Machine-learning estimates, not calculations

VTc(110) (Pm-3m) grown on ScGe(001) (Cmcm) was studied in estimated r²SCAN+rVV10, where its work of separation equals 3.31 J/m².

Within estimated r²SCAN+rVV10, Ti(0001) (P63/mmc) grown on AlNbO4(110) (C2/m) (remark: this method failed a lab check: work of separation) is found to have a work of separation of 2.89 J/m².

Y2C(0001) (R-3m) grown on KO(111) (Cmce) was studied in estimated r²SCAN+rVV10 (remark: this method failed a lab check: work of separation), where its work of separation equals 0.3 J/m².

Within estimated r²SCAN+rVV10, LaSb5O12(10-14) (R-3m) grown on TiCoSb(110) (F-43m) is found to have a work of separation of 2.43 J/m².

Within estimated r²SCAN+rVV10, P63/mmc Zn(0001) on Pm-3m BaZrO3(100) (remark: this method failed a lab check: work of separation) is found to have a work of separation of 0.82 J/m².

Within estimated r²SCAN+rVV10, Pt(111) on B-ended Ta2B(001) (CuAl2 structure) (remark: this method has passed no lab check, and failed one on pairs that react) is found to have a work of separation of 4.8 J/m².

Within estimated r²SCAN+rVV10, Ag(100) (Fm-3m) grown on Y5Ge3(0001) (P63/mcm) is found to have a work of separation of 2.14 J/m².

SrTl(111) (Pm-3m) grown on MgGeN2(010) (Pna21) was studied in estimated r²SCAN+rVV10 (remark: this method failed a lab check: work of separation), where its work of separation equals 1.37 J/m².

PtGe(001) (Pnma) grown on CoGe2(201) (Cmce) was studied in estimated r²SCAN+rVV10, where its work of separation equals 2 J/m².

P6/mmm BaAg5(10-10) on I-42m Cu2CdSiTe4(110) was studied in estimated r²SCAN+rVV10 (remark: this method failed a lab check: work of separation), where its work of separation equals 1.19 J/m².

Tl(0001) in contact with NiSi2(110) was studied in estimated r²SCAN+rVV10 (remark: this method has passed no lab check, and failed one on pairs that react), where its work of separation equals 1.22 J/m².

VN(100) (Fm-3m) grown on Y2BiO2(103) (I4/mmm) was studied in estimated r²SCAN+rVV10, where its work of separation equals 1.29 J/m².

Ta2C(0001) (P-3m1) grown on Pd(110) (Fm-3m) was studied in estimated r²SCAN+rVV10, where its work of separation equals 5.4 J/m².

Within estimated r²SCAN+rVV10, Fm-3m AcH2(111) on Fddd TiGe2(001) is found to have a work of separation of 1.8 J/m².

Within estimated r²SCAN+rVV10, Ir3Ge7(110) (Im-3m) grown on BaTiO3(210) (P4mm) (remark: this method failed a lab check: work of separation) is found to have a work of separation of 1.21 J/m².

Within estimated r²SCAN+rVV10, Hf2N2S(01-11) (P-3m1) grown on SrMg2N2(10-11) (P-3m1) is found to have a work of separation of 1.36 J/m².

Al(001) in contact with B-terminated W2B(001) was studied in estimated r²SCAN+rVV10 (remark: this method has passed no lab check, and failed one on pairs that react), where its work of separation equals 3.15 J/m².

Co2MnSi(111) (Fm-3m) grown on Ti5Se4(110) (I4/m) was studied in estimated r²SCAN+rVV10, where its work of separation equals 2.3 J/m².

Within estimated r²SCAN+rVV10, Pd(110) (Fm-3m) grown on Nb(100) (Im-3m) is found to have a work of separation of 4.91 J/m².

Within estimated r²SCAN+rVV10, Cu3Au(111) on TaN-ended Ta2N(10−11) (ε-Fe2N structure) (remark: this method has passed no lab check, and failed one on pairs that react) is found to have a work of separation of 2.5 J/m².

MnPt(001) (P4/mmm) grown on ThTe(111) (Pm-3m) was studied in estimated r²SCAN+rVV10, where its work of separation equals 2.8 J/m².

Within estimated r²SCAN+rVV10, NbP(001) (I41md) grown on Zr(10-10) (P63/mmc) is found to have a work of separation of 4.45 J/m².

P4/mbm Nb3B2(111) on P4/mmm MnIr(101) was studied in estimated r²SCAN+rVV10, where its work of separation equals 4.43 J/m².

Within estimated r²SCAN+rVV10, TiC(100) (Fm-3m) grown on LaTaO4(100) (P21/c) (remark: this method failed a lab check: work of separation) is found to have a work of separation of 0.79 J/m².